TeSe5 in C2, Bi on Se's site / ML-hybrid DFT (HSE06) (remark: further charges may be stable) / transition level above valence band (+1/0) 0.37 eV
Mo₄Y₂O₁₅ in P2₁/c, N incorporated on the O sublattice (N_O) / ML-hybrid DFT (HSE06) (remark: further charges may be stable) / transition level above valence band (+1/0) 1.89 eV
In₂S₃ in I4₁/amd, I incorporated on the S sublattice (I_S) / ML-hybrid DFT (HSE06) (remark: further charges may be stable) / transition level above valence band (+1/0) 1.88 eV
SnHfO₄ in Cmmm, interstitial H atom (Hᵢ) / ML-r²SCAN with HSE06 band edges (remark: further charges may be stable) / transition level above valence band (+1/0) 3.98 eV
SrZrP₂O₈ in C2/c, O self-interstitial (Oᵢ) / ML-hybrid DFT (HSE06) (remark: further charges may be stable) / transition level above valence band (+1/0) 1.67 eV
Ga₂GeSe in I-42d, Al incorporated on the Ga sublattice (Al_Ga) / ML-r²SCAN with HSE06 band edges (remark: further charges may be stable) / transition level above valence band (+1/0) 0.11 eV
In₇BP₈ in F-43m, P antisite on the In site (P_In) / ML-hybrid DFT (HSE06) (remark: further charges may be stable) / transition level above valence band (+1/0) 1.10 eV
Y3AlS6 in Cmc21, S on Y's site / ML-r²SCAN with HSE06 band edges (remark: further charges may be stable) / transition level above valence band (+1/0) 1.01 eV
C₅H₅N₅O₂ in P-1, F incorporated on the O sublattice (F_O) / ML-r²SCAN+rVV10 with HSE06 band edges (remark: further charges may be stable) / transition level above valence band (+1/0) 1.21 eV
TiCa₂N₂O in C2/c, interstitial H atom (Hᵢ) / ML-DD-RSH-CAM (remark: further charges may be stable) / transition level above valence band (+1/0) 2.83 eV
BiB₃O₆ in P2₁/c, Cl incorporated on the O sublattice (Cl_O) / ML-hybrid DFT (HSE06) (remark: further charges may be stable) / transition level above valence band (+1/0) 4.12 eV
Zn₁₂CuTlS₁₄ in P2₁/m, Ni incorporated on the Zn sublattice (Ni_Zn) / ML-r²SCAN+rVV10 with HSE06 band edges (remark: further charges may be stable) / transition level above valence band (+1/0) 0.22 eV
ZnSnS₃O₁₂ in R3c, O vacancy (V_O) / ML-r²SCAN with HSE06 band edges (remark: further charges may be stable) / transition level above valence band (+1/0) 1.62 eV
ZnAl2GeN4 in I-42m, Li on Zn's site / ML-r²SCAN with HSE06 band edges (remark: further charges may be stable) / transition level above valence band (+1/0) 0.25 eV
Y₂K₂TeS₆ in C2/m, Ba incorporated on the K sublattice (Ba_K) / ML-r²SCAN+rVV10 with HSE06 band edges (remark: further charges may be stable) / transition level above valence band (+1/0) 2.32 eV
Zn₄P₆S₁₈ in C2/m, As incorporated on the S sublattice (As_S) / ML-hybrid DFT (HSE06) (remark: further charges may be stable) / transition level above valence band (+1/0) 0.72 eV
Sc₂Se₃O₁₀ in P2₁/c, Cl incorporated on the O sublattice (Cl_O) / ML-r²SCAN with HSE06 band edges (remark: further charges may be stable) / transition level above valence band (+1/0) 2.65 eV
ordered Ga₀.₂₅Al₀.₇₅P in P-43m, O incorporated on the P sublattice (O_P) / ML-hybrid DFT (HSE06) (remark: further charges may be stable) / transition level above valence band (+1/0) 1.68 eV
C₇H₆BrN₅ in P-1, H self-interstitial (Hᵢ) / ML-hybrid DFT (HSE06) (remark: further charges may be stable) / transition level above valence band (+1/0) 2.02 eV
Ga₂YBa₆Sb₃O₁₈ in P1, Ga vacancy (V_Ga) / ML-r²SCAN with HSE06 band edges (remark: further charges may be stable) / transition level above valence band (+1/0) 1.30 eV
CdSe in P63mc, In on Cd's site / ML-DD-RSH-CAM (remark: further charges may be stable) / transition level above valence band (+1/0) 2.13 eV
CuTb₃SiSe₇ in P6₃, vanadium incorporated on the Tb sublattice / ML-r²SCAN with HSE06 band edges (remark: further charges may be stable; 4f levels left out) / transition level above valence band (+1/0) 0.22 eV
Bi2Se2S in R-3m, S on Bi's site / ML-hybrid DFT (HSE06) (remark: further charges may be stable) / transition level above valence band (+1/0) 0.38 eV
BaF2 in Pnma, La on Ba's site / ML-hybrid DFT (HSE06) (remark: further charges may be stable) / transition level above valence band (+1/0) 8.34 eV